Crystal  Symmetry  Functional  Reflectance at 450 nm [%]
Sc₆FeCu  No. 200  ML-r2SCAN  48.6
MgCu4Zn  F-43m  ML-r2SCAN  62.4